Output of a DFT surrogate

Crystal, Symmetry, Functional, Result
Pd2TeAl, Fmmm, ML-r²SCAN, formation energy from the elements -0.55 eV/atom
monolayer MoTe2 on 1T-TaSe2, -, ML-r2SCAN+rVV10, unrelaxed W_sep 0.33 J m-2